formula; symmetry; case; theory; remark; result
MgSiLa2O6; C2/m; at T = 300 K; ML-r2SCAN meta-GGA; -; isotopically pure lattice thermal conductivity 5.0 W/(m K)
ZnS0.4375Te0.5625–InAs0.125P0.875 heterointerface on Zn0.8125Mg0.1875Se(110); -; -; ML-HSE06+SOC; this method failed a lab check; electron barrier from the first layer into the second -0.63 eV
V3O4; Fmmm; -; ML-r²SCAN+U; -; bulk modulus 183 GPa
FeP4O12; C2/c; -; ML-r²SCAN+U; without LO-TO splitting; highest zone-center phonon 1271 cm⁻¹
Mo(110) on a KMgF3(110) substrate; -; -; ML-r²SCAN+rVV10; this method failed a lab check; work of separation 0.77 J/m²
amorphous Ge46Nb43Si11 oxide; -; -; ML-r2SCAN meta-GGA; a learned potential made the glass; static dielectric constant 9.9
TiReSn5O10; P21; Nb on Ti's site; ML-HSE06 hybrid DFT; further charges may be stable; transition level above valence band (+1/0) 1.35 eV
B24As3Al; R3m; -; ML-r²SCAN+rVV10; -; shear modulus 179 GPa
Ga3Mn4Y2C3; C2; -; ML-r2SCAN meta-GGA; -; plasma frequency 1.62 eV
WO3; P21/m; neutral W vacancy, W-rich; ML-r²SCAN+rVV10; -; formation energy 13.57 eV
Cr2As; P4/nmm; As/Cr site exchange, charge: 0; ML-r2SCAN meta-GGA; -; energy to exchange two nearby atoms 2.98 eV
amorphous Si56Sr26Ni16Zr2 oxide; -; -; ML-r²SCAN+rVV10; a learned potential made the glass; Young's modulus 66 GPa